Learned estimates of DFT results for possibly hypothetical materials (not first-principles results):

crystal & method & remark & ε_s \\
\hline
amorphous Ba52Hf36Ta12 oxide & ML-DFT (r2SCAN) & a learned potential made the glass & 15.0 \\
amorphous Zr49Al27Si24 oxynitride with 28% N & ML-DFT (r2SCAN) & a learned potential made the glass & 16.2 \\
a-Ge0.5Te0.28Se0.22 & ML-DFT (r2SCAN) & a learned potential made the glass & 27.4 \\
a-K0.52Ge0.37P0.11O1.27 & ML-DFT (r2SCAN) & a learned potential made the glass & 7.5 \\
a-Ta0.45Pb0.3Sn0.25O1.93 & ML-DFT (r2SCAN) & a learned potential made the glass & 18.8 \\
a-Sn0.83Zr0.17Ox & ML-DFT (r2SCAN) & a learned potential made the glass & 15.6 \\
a-Te0.64In0.13Sb0.12Ge0.11 & ML-DFT (r2SCAN) & a learned potential made the glass & 32.7 \\
amorphous Ca45Si39Al16 oxide & ML-DFT (r2SCAN) & a learned potential made the glass & 8.8 \\
(ZrO$_{2}$)$_{0.796}$(Y$_{2}$O$_{3}$)$_{0.075}$(SiO$_{2}$)$_{0.129}$ glass & ML-DFT (r2SCAN) & a learned potential made the glass & 20.4 \\
a-Ti0.88Sc0.1Zr0.02O1.95 & ML-DFT (r2SCAN) & a learned potential made the glass & 30.7 \\
a-Y0.34In0.33Zr0.33O1.66 & ML-DFT (r2SCAN) & a learned potential made the glass & 19.6 \\
amorphous Zn54B24P22 oxide & ML-DFT (r2SCAN) & a learned potential made the glass & 8.1 \\
amorphous silicon calcium zirconium oxynitride (Ca/(Si+Ca+Zr) = 0.14, Zr/(Si+Ca+Zr) = 0.03, N/(N+O) = 0.05) & ML-DFT (r2SCAN) & a learned potential made the glass & 5.56 \\
a-Ti0.7Ta0.21Al0.09O2.06 & ML-DFT (r2SCAN) & a learned potential made the glass & 25.0 \\
amorphous boron silicon oxynitride (Si/(B+Si) = 0.36, N/(N+O) = 0.44) & ML-DFT (r2SCAN) & a learned potential made the glass & 4.61 \\
amorphous boron hafnium oxynitride (Hf/(B+Hf) = 0.16, N/(N+O) = 0.61) & ML-DFT (r2SCAN) & a learned potential made the glass & 7.6 \\
amorphous Hf63C37 oxide & ML-DFT (r2SCAN) & a learned potential made the glass & 13.3 \\
amorphous aluminum magnesium oxynitride (Mg/(Al+Mg) = 0.32, N/(N+O) = 0.13) & ML-DFT (r2SCAN) & a learned potential made the glass & 9.0 \\
amorphous zirconium silicon oxynitride (Si/(Zr+Si) = 0.34, N/(N+O) = 0.5) & ML-DFT (r2SCAN) & a learned potential made the glass & 21.0 \\
amorphous silicon magnesium oxynitride (Mg/(Si+Mg) = 0.35, N/(N+O) = 0.19) & ML-DFT (r2SCAN) & a learned potential made the glass & 7.04 \\
a-Si0.56La0.44O1.78 & ML-DFT (r2SCAN) & a learned potential made the glass & 12.6 \\
amorphous Sb95Lu5 oxide & ML-DFT (r2SCAN) & a learned potential made the glass & 15.0 \\
a-Ge0.51Se0.38In0.11 & ML-DFT (r2SCAN) & a learned potential made the glass & 24.3 \\
a-Sn0.47In0.46W0.07O1.84 & ML-DFT (r2SCAN) & a learned potential made the glass & 15.8 \\
amorphous Hf37Ni29Al25Ir9 oxide & ML-DFT (r2SCAN) & a learned potential made the glass & 14.8 \\
amorphous Sn75Zn17W8 oxide & ML-DFT (r2SCAN) & a learned potential made the glass & 14.9 \\
amorphous Si81Mo19 oxynitride with 29% N & ML-DFT (r2SCAN) & a learned potential made the glass & 6.86 \\
a-Zr0.51Ti0.22Hf0.17Y0.1O1.95 & ML-DFT (r2SCAN) & a learned potential made the glass & 23.4 \\
a-As0.37S0.25Se0.24Ge0.14 & ML-DFT (r2SCAN) & a learned potential made the glass & 9.7 \\
amorphous Ge16S26Se58 & ML-DFT (r2SCAN) & a learned potential made the glass & 6.69 \\
a-Al0.79Ga0.13Mg0.08O1.46 & ML-DFT (r2SCAN) & a learned potential made the glass & 9.0 \\
a-Y0.67Ta0.33O1.83 & ML-DFT (r2SCAN) & a learned potential made the glass & 19.6 \\